Estimates from a network trained on simulations (not simulated directly)

crystal & theory & remark & electron injection barrier [eV] \\
\hline
In2AsP (001)–Ti3Pt5 interface & ML-r2SCAN with HSE06 band edges & this method failed a lab check & -0.01 \\